Surrogate-model predictions

{"compound": "tetragonal CoPt(101) on top of cubic Pd3Sn(110)", "method": "surrogate r2SCAN+rVV10", "interface separation energy [J/m2]": 2.87}
{"compound": "orthorhombic LaGaO3(001) on top of orthorhombic AlGaN2(100) [wurtzite (11-20)]", "method": "surrogate r2SCAN+rVV10", "interface separation energy [J/m2]": 2.29}
{"compound": "tetragonal Ba2ZnN2(001) on top of trigonal La2O2Se(01-11)", "method": "surrogate r2SCAN+rVV10", "interface separation energy [J/m2]": 0.81}
{"compound": "bcc V(100) on top of β′-NbRu(101)", "method": "surrogate r2SCAN+rVV10", "interface separation energy [J/m2]": 4.53}